Rough figures, taken from calculations and perturbed at random

At the approximate r2SCAN level, C substituting O and migrating via a O vacancy with charge -2 in quartz-type GeO2 shows a migration barrier (along [0 0 1]) of 2.98 eV.